# Machine-learning estimates for materials that may not exist (not simulated directly)

La6HfAg2O11 in P63/mmc; ML-DFT-r2SCAN (remark: without LO-TO splitting); highest-frequency Γ mode without LO–TO splitting: 635 cm-1
rutile CoF<sub>2</sub>; ML-r²SCAN+U (remark: without LO-TO splitting); highest-frequency Γ mode without LO–TO splitting: 505 cm-1
La<sub>2</sub>NiO<sub>4</sub> in Immm, orthorhombic; ML-r²SCAN+U (remark: without LO-TO splitting); highest-frequency Γ mode without LO–TO splitting: 687 cm-1
Ca<sub>2</sub>Cu<sub>3</sub>O<sub>5</sub> in Immm, orthorhombic; ML-r²SCAN+rVV10 (remark: without LO-TO splitting); highest-frequency Γ mode without LO–TO splitting: 624 cm-1
GeSr<sub>4</sub>S<sub>4</sub> in I-4, tetragonal; ML-HSEsol (remark: without LO-TO splitting); highest-frequency Γ mode without LO–TO splitting: 266 cm-1
AcLuTaVO<sub>6</sub> in R3, rhombohedral; ML-r²SCAN+U (remark: without LO-TO splitting); highest-frequency Γ mode without LO–TO splitting: 729 cm-1
MnNF in P-1; ML-DFT-r2SCAN (remark: without LO-TO splitting); highest-frequency Γ mode without LO–TO splitting: 1474 cm-1
BeCd<sub>4</sub>Te<sub>5</sub> in R3m, rhombohedral; ML-r²SCAN+rVV10 (remark: without LO-TO splitting); highest-frequency Γ mode without LO–TO splitting: 442 cm-1
NiTaSbO<sub>6</sub> in P-31c, trigonal; ML-r²SCAN+U (remark: without LO-TO splitting); highest-frequency Γ mode without LO–TO splitting: 770 cm-1
IrF<sub>4</sub> in Fdd2, orthorhombic; ML-DFT-r2SCAN (remark: without LO-TO splitting); highest-frequency Γ mode without LO–TO splitting: 683 cm-1
LiLuNbCuO<sub>4</sub> in P6<sub>3</sub>/mmc, hexagonal; ML-DFT-r2SCAN (remark: without LO-TO splitting); highest-frequency Γ mode without LO–TO splitting: 765 cm-1
CsSrBe2(BiO3)2F in P63/m; ML-DFT-r2SCAN (remark: without LO-TO splitting); highest-frequency Γ mode without LO–TO splitting: 968 cm-1
Cs<sub>3</sub>CuO in P6<sub>3</sub>/mmc, hexagonal; ML-r²SCAN+rVV10 (remark: without LO-TO splitting); highest-frequency Γ mode without LO–TO splitting: 450 cm-1
V<sub>2</sub>C in P-3m1, trigonal; ML-DFT-r2SCAN (remark: without LO-TO splitting); highest-frequency Γ mode without LO–TO splitting: 705 cm-1
ScSnF<sub>7</sub> in P2<sub>1</sub>/c, monoclinic; ML-DFT-r2SCAN (remark: without LO-TO splitting); highest-frequency Γ mode without LO–TO splitting: 671 cm-1
KBiMn2O6 in Fm-3m; ML-r²SCAN+U (remark: without LO-TO splitting); highest-frequency Γ mode without LO–TO splitting: 664 cm-1